ML estimates for possibly hypothetical materials (not calculations).

ML-r²SCAN+rVV10 with HSE06 band edges predicts that hexagonal Al5C3N (0001) with an orthorhombic Ba3P4 (110) overlayer has a VBM of Ba3P4 relative to Al5C3N of 0.77 eV. ML-r²SCAN+rVV10 with HSE06 band edges predicts that rhombohedral B6As (01-12) with a HfO2 (011) (Pbca) overlayer has a VBM of HfO2 relative to B6As of -2.62 eV. ML-r²SCAN+rVV10 with HSE06 band edges predicts that trigonal SrGeTeO6 (0001) with a cubic GaSb (110) overlayer has a VBM of GaSb relative to SrGeTeO6 of 1.66 eV. ML-r²SCAN+rVV10 with HSE06 band edges predicts that trigonal InSiTe3 (0001) with a cubic ScN (100) overlayer has a VBM of ScN relative to InSiTe3 of 0.61 eV. ML-r²SCAN+rVV10 with HSE06 band edges predicts that orthorhombic ZnCl2 (010) with an orthorhombic Rb2S3 (010) overlayer has a VBM of Rb2S3 relative to ZnCl2 of 2.90 eV. ML-r²SCAN+rVV10 with HSE06 band edges gives cubic BaS (100) with an orthorhombic Y3TaO7 (010) overlayer a VBM of Y3TaO7 relative to BaS of -1.16 eV. ML-r²SCAN+rVV10 with HSE06 band edges predicts that cubic Si (100) with an orthorhombic BaSiO3 (001) overlayer has a VBM of BaSiO3 relative to Si of -4.13 eV. ML-r²SCAN+rVV10 with HSE06 band edges predicts that cubic NaI (110) with a monoclinic HfSe3 (001) overlayer has a VBM of HfSe3 relative to NaI of 0.34 eV. ML-r²SCAN+rVV10 with HSE06 band edges predicts that Bi2GeS5 (100) (Cmc21) with a rhombohedral NaTmS2 (0001) overlayer (remark: 4f levels left out) has a VBM of NaTmS2 relative to Bi2GeS5 of 1.60 eV. ML-r²SCAN+rVV10 with HSE06 band edges gives orthorhombic SiS2 (010) with a tetragonal LaOBr (001) overlayer a VBM of LaOBr relative to SiS2 of -0.77 eV. ML-r²SCAN+rVV10 with HSE06 band edges predicts that cubic PbSe (100) with a monoclinic InNbO4 (110) overlayer has a VBM of InNbO4 relative to PbSe of -3.40 eV. ML-r²SCAN+rVV10 with HSE06 band edges gives hexagonal GaN (11-20) with a tetragonal Cu2CdGeTe4 (001) overlayer a VBM of Cu2CdGeTe4 relative to GaN of 1.37 eV. ML-r²SCAN+rVV10 with HSE06 band edges gives orthorhombic SrSi6N8 (110) with a monoclinic Bi2O3 (010) overlayer a VBM of Bi2O3 relative to SrSi6N8 of -0.12 eV. ML-r²SCAN+rVV10 with HSE06 band edges gives Pm-3m PbTiO3(110) on P-62m CaP(10-10), fit 2 a VBM of PbTiO3 relative to CaP of -2.23 eV. ML-r²SCAN+rVV10 with HSE06 band edges gives R-3m RbTbS2(0001) on Pm-3m CsAu(110) (remark: 4f levels left out) a VBM of RbTbS2 relative to CsAu of -0.53 eV. ML-r²SCAN+rVV10 with HSE06 band edges predicts that orthorhombic K2S3 (100) with a tetragonal Ba2CaWO6 (112) overlayer has a VBM of Ba2CaWO6 relative to K2S3 of -2.09 eV. ML-r²SCAN+rVV10 with HSE06 band edges predicts that tetragonal AlInP2 (100) [zincblende (110)] with a hexagonal GaN (11-20) overlayer, fit 2 has a VBM of GaN relative to AlInP2 of -1.14 eV. ML-r²SCAN+rVV10 with HSE06 band edges predicts that cubic GaAs (110) with a cubic LiH (100) overlayer has a VBM of LiH relative to GaAs of -1.40 eV. ML-r²SCAN+rVV10 with HSE06 band edges predicts that cubic ScPtSb (100) with a monoclinic LuNbO4 (110) overlayer has a VBM of LuNbO4 relative to ScPtSb of -4.29 eV. ML-r²SCAN+rVV10 with HSE06 band edges gives Fddd Ag2SeO4(011) on Cmc21 ZrGeTe4(010) a VBM of Ag2SeO4 relative to ZrGeTe4 of -1.46 eV. ML-r²SCAN+rVV10 with HSE06 band edges predicts that orthorhombic Ca2SnO4 (111) with a cubic C (100) overlayer has a VBM of C relative to Ca2SnO4 of 1.83 eV. ML-r²SCAN+rVV10 with HSE06 band edges gives P-3m1 BaMg2P2(0001) on Fm-3m CeO2(111) a VBM of BaMg2P2 relative to CeO2 of 2.33 eV. ML-r²SCAN+rVV10 with HSE06 band edges predicts that P213 FeSi(110) on Pm-3m LaAlO3(110) has a VBM of FeSi relative to LaAlO3 of 3.15 eV. ML-r²SCAN+rVV10 with HSE06 band edges predicts that orthorhombic Sr2Si (001) with a hexagonal AlN (0001)A overlayer has a VBM of AlN relative to Sr2Si of -2.85 eV. ML-r²SCAN+rVV10 with HSE06 band edges predicts that Cccm SrGa2Te4(110) on I-42d CuGaS2(110) has a VBM of SrGa2Te4 relative to CuGaS2 of 0.07 eV. ML-r²SCAN+rVV10 with HSE06 band edges gives cubic HfPdSn (110) with a tetragonal InGaAs2 (100) [zincblende (110)] overlayer a VBM of InGaAs2 relative to HfPdSn of -0.46 eV. ML-r²SCAN+rVV10 with HSE06 band edges gives cubic ZnAl2O4 (111) with a rhombohedral Al4C3 (0001) overlayer a VBM of Al4C3 relative to ZnAl2O4 of 2.42 eV. ML-r²SCAN+rVV10 with HSE06 band edges gives hexagonal WSe2 (0001) with a cubic LiCl (100) overlayer a VBM of LiCl relative to WSe2 of -2.81 eV. ML-r²SCAN+rVV10 with HSE06 band edges gives P4/mmm K2PtCl4(111) on P42/mmc PtS(101) a VBM of K2PtCl4 relative to PtS of -1.49 eV. ML-r²SCAN+rVV10 with HSE06 band edges predicts that hexagonal MoSe2 (0001) with a tetragonal Rb2CaH4 (001) overlayer has a VBM of Rb2CaH4 relative to MoSe2 of 0.12 eV. ML-r²SCAN+rVV10 with HSE06 band edges predicts that R-3m RbTbS2(10-11) on P63/mmc MoTe2(0001) (remark: 4f levels left out) has a VBM of RbTbS2 relative to MoTe2 of -0.51 eV. ML-r²SCAN+rVV10 with HSE06 band edges predicts that orthorhombic GdGaO3 (100) with a cubic GaAs (110) overlayer (remark: 4f levels left out) has a VBM of GaAs relative to GdGaO3 of 3.81 eV.